Estimated by a model fitted to DFT

- baddeleyite-type HfO2, As at a site normally held by O immediately neighbouring the O vacancy: estimated HSE06 (remark: shallow levels aren't counted) ε(+3/+1) above the valence band maximum 1.97 eV
- 4H-SiC, Mg on Si's site next to Si on C's site: ML-estimated HSE06 (remark: shallow levels aren't counted) transition level for +5/+3 relative to the VBM 0.1 eV